Estimates, from a fitted model

# ML-estimated index of refraction; ML-estimated atomic volume Ω [Å³ per atom]
Ba2Tl2S3O12 [P213, No. 198] | 1.71 15.60
Rb2SeBr6 | 2.29 32.4
CdBr2O6 | 1.78 15.61
Sr3Fe2Ge3O12 | 1.89 13.06
EuGa4Se7 | 2.57 25.5
Mg3Al2Ge3O12 | 1.78 9.87
Cs2Sn(OH)6 [P21/c, No. 14] | 1.62 12.88
Rb2MoSe4 | 2.35 33.9
BiOBr0.37I0.63 | 2.67 23.0
(NH4)2Ca2(SeO4)3 | 1.66 11.27
Ge2TeH8Cl6 [Fm-3m, No. 225] | 1.73 19.05
clinopyroxene CaFeGe2O6 | 1.85 12.07
RbSrI3 | 1.79 45.3
K2.7Na0.3CrO8 | 1.75 14.38
GaBiMoO6 | 2.32 12.98
Zn3SiH2O4 [Pnma, No. 62] | 1.78 12.22